Estimated by a model fitted to DFT

Formula	Space group	System	Theory	Result
zinc-blende GaAs	F-43m	As_Ga-Cl_i pair	estimated HSE06	complex binding energy, As_Ga(0) + Cl_i(-1) → As_Ga–Cl_i(-1) 0.8 eV
hexagonal BN	-	Sb_B substitutional defect next to a single P atom replacing B	ML-estimated HSE06	energy lowering upon pairing, P_B(0) + Sb_B(0) → P_B–Sb_B(0) 0.98 eV
zinc-blende InP	-	single P interstitial immediately neighbouring one Y atom in place of a host In atom	ML-estimated HSE06	fixed-charge binding energy for Y_In(0) + P_i(0) → Y_In–P_i(0) 0.31 eV
wurtzite BeO	-	Li_Be-Mg_Be pair	surrogate HSE06	binding energy (positive if they attract) (Li_Be(-1) + Mg_Be(-2) → Li_Be–Mg_Be(-3)) -0.9 eV
bulk 2H-MoS2	-	complex of interstitial Ni and a single Si atom replacing Mo at nearest-neighbour separation	ML-HSE06	binding energy of the -1 complex 1.24 eV
β-Si3N4	P63/m	first-neighbour pair formed by one N atom in an interstitial position and P occupying one Si site	estimated HSE06	complex binding energy for total charge +2 -0.73 eV
rock-salt MgO	-	extra, interstitial Be atom beside substitutional Mn on the Mg sublattice	estimated HSE06	fixed-charge binding energy (q = -1) 1.29 eV
alpha-quartz GeO2	-	C on O's site next to P on Ge's site	estimated HSE06	binding energy (positive if they attract) (C_O(+2) + P_Ge(+1) → C_O–P_Ge(+3)) -0.98 eV